| Formula | Symmetry | Method | Bulk elastic modulus [GPa] |
|---|---|---|---|
| Sr3Zn4NiSb7Pt9 | Pm | ML-r²SCAN | 108 |